Estimated by a model fitted to DFT

With ML-predicted r2SCAN+rVV10, we obtain for I4/mcm CoSn2(101) on Fm-3m Al(100) a work of separation of 1.55 J/m².
Calculations on the fcc Cu(111)/rhombohedral CaCO3(0001) interface with ML-predicted r2SCAN+rVV10 (remark: this method failed a lab check: work of separation) yield a work of separation of 0.61 J/m².
Calculations on the monoclinic CuAl(001)/tetragonal CoPt(001) interface with ML-predicted r2SCAN+rVV10 yield a work of separation of 3.96 J/m².
Calculations on the β′-TaRu(110)/delafossite PtCoO2(01-12) interface with ML-predicted r2SCAN+rVV10 yield a work of separation of 3.91 J/m².
Calculations on the hexagonal ZnO(11-20)/α-BiNbO4(100) interface with ML-predicted r2SCAN+rVV10 yield a work of separation of 1.48 J/m².
With ML-predicted r2SCAN+rVV10, we obtain for P-3m1 CaMg2N2(10-11) on Fm-3m KI(100) a work of separation of 0.27 J/m².
With ML-predicted r2SCAN+rVV10, we obtain for Pt(111) on YB2(10−11) (aluminium diboride structure) (remark: this method has passed no lab check, and failed one on pairs that react) a work of separation of 4.08 J/m².
With ML-predicted r2SCAN+rVV10, we obtain for the hexagonal Sr(0001)/rhombohedral Ga2O3(01-12) interface (remark: this method failed a lab check: work of separation) a work of separation of 2.32 J/m².
Calculations on the Zn(0001)–CaF2(111) (fluorite structure) interface with ML-predicted r2SCAN+rVV10 (remark: this method failed a lab check: a work of adhesion's change between two substrates) yield a work of separation of 0.38 J/m².
With ML-predicted r2SCAN+rVV10, we obtain for the Chevrel-phase Mo3Te4(10-11)/ferroelectric orthorhombic ZrO2(100) interface (remark: this method failed a lab check: work of separation) a work of separation of 0.71 J/m².
Calculations on the orthorhombic Pd2B(101)/tetragonal NbAs(001) interface with ML-predicted r2SCAN+rVV10 yield a work of separation of 3.85 J/m².
Calculations on the hcp Os(10-10)/tetragonal NbAs(101) interface with ML-predicted r2SCAN+rVV10 yield a work of separation of 4.11 J/m².
With ML-predicted r2SCAN+rVV10, we obtain for P-62m TaN(11-20) on P-3m1 Mg3Sb2(10-11) (remark: this method failed a lab check: work of separation) a work of separation of 1.11 J/m².
Calculations on the monoclinic BaBiO3(010)/orthorhombic Ag2SeO4(011) interface with ML-predicted r2SCAN+rVV10 yield a work of separation of 0.97 J/m².
Calculations on the rhombohedral Ni3Se2(10-11)/tetragonal BaTiO3(110) interface with ML-predicted r2SCAN+rVV10 (remark: this method failed a lab check: work of separation) yield a work of separation of 0.94 J/m².
With ML-predicted r2SCAN+rVV10, we obtain for I4/mmm Ba2HfS4(001) on R-3m GaGeTe(0001) a work of separation of 0.28 J/m².
Calculations on the Ca(111)–Si2N2O(110) (sinoite structure) interface with ML-predicted r2SCAN+rVV10 (remark: this method failed its lab check) yield a work of separation of 2.44 J/m².
With ML-predicted r2SCAN+rVV10, we obtain for the TaN(10-11) [P-62m]/tetragonal AgAlSe2(101) interface (remark: this method failed a lab check: work of separation) a work of separation of 1.47 J/m².
Calculations on the fcc Ag(110)/WC-type ZrTe(10-10) interface with ML-predicted r2SCAN+rVV10 yield a work of separation of 1 J/m².
Calculations on the Hf(0001)–AlN(11−20) (wurtzite structure) interface with ML-predicted r2SCAN+rVV10 (remark: this method failed its lab check) yield a work of separation of 2.72 J/m².
Calculations on the hexagonal LaZn5(0001)/cubic LaMg2(111) interface with ML-predicted r2SCAN+rVV10 yield a work of separation of 2.44 J/m².
With ML-predicted r2SCAN+rVV10, we obtain for the Cu3Au(111)–TiB(210) (FeB structure) interface (remark: this method has passed no lab check, and failed one on pairs that react) a work of separation of 3.49 J/m².
Calculations on the orthorhombic Ag3AsS4(010)/wurtz-kesterite Ag2ZnSiS4(010) interface with ML-predicted r2SCAN+rVV10 yield a work of separation of 0.67 J/m².
Calculations on the hexagonal WC(10-10)/trigonal CaZn2P2(0001) interface with ML-predicted r2SCAN+rVV10 (remark: this method failed a lab check: work of separation) yield a work of separation of 1.37 J/m².
With ML-predicted r2SCAN+rVV10, we obtain for the hexagonal Pt2B(0001)/tetragonal ZrSiS(001) interface a work of separation of 1.74 J/m².
Calculations on the orthorhombic ScSi(010)/monoclinic Bi2Se3O10(110) interface with ML-predicted r2SCAN+rVV10 (remark: this method failed a lab check: work of separation) yield a work of separation of 2.45 J/m².
With ML-predicted r2SCAN+rVV10, we obtain for P4/mmm MnGa(001) on Fm-3m Yb(100) a work of separation of 2.3 J/m².
With ML-predicted r2SCAN+rVV10, we obtain for the hexagonal LiPd(0001)/wurtzite-derived Zn2PN3(100) interface (remark: this method failed a lab check: work of separation) a work of separation of 1.63 J/m².
With ML-predicted r2SCAN+rVV10, we obtain for the L12 ScRh3(111)/rhombohedral Sb(0001) interface a work of separation of 2.17 J/m².
With ML-predicted r2SCAN+rVV10, we obtain for the rhombohedral InF3(10-14)/orthorhombic RbO(011) interface a work of separation of 0.76 J/m².
Calculations on the monoclinic HfS3(001)/α-Cr2O3(01-12) interface with ML-predicted r2SCAN+rVV10 yield a work of separation of 0.41 J/m².
With ML-predicted r2SCAN+rVV10, we obtain for the tetragonal Nb4N5(100)/bcc V(110) interface a work of separation of 4.35 J/m².